Every entry in this file is a machine-learned estimate of what the listed functional would return, not a calculated or measured result. Some random noise has been added.

For C on Si's site next to interstitial Ni in diamond cubic Si (Fd-3m), ML-estimated DFT-HSE06 gives the binding energy (energy cost of separating the pair) for neutral pair from neutral constituents as 0.2 eV.
The ML-estimated DFT-HSE06 data give the binding energy (neutral pair from neutral constituents, isolated defects minus complex) for Nb$_{\mathrm{i}}$-Nb$_{\mathrm{Si}}$ in Si-I as 2.0 eV.
For the capture energy (drop in energy on adding one neutral interstitial to the neutral cluster) for a vacancy whose nearest neighbours include three Zn in Si-I with the Cr_i defect attached, the ML-estimated DFT-HSE06 value is 2.0 eV.
With the ML-estimated DFT-HSE06 functional, the binding energy E$_{b}$ for neutral defects (positive = bound) for the bismuth-hydrogen pair ($\mathrm{Bi_{Si}}$–$\mathrm{H_{i}}$) in zinc-blende Si$_{0.5}$Ge$_{0.5}$ (F$\bar{4}$3m, #216, ordered alloy structure) works out to about 0.49 eV.
The total complex binding energy (summed formation energies of the neutral constituents minus that of the neutral cluster) that ML-estimated DFT-HSE06 assigns to the InSn2V complex in diamond-cubic Ge is 1.77 eV.
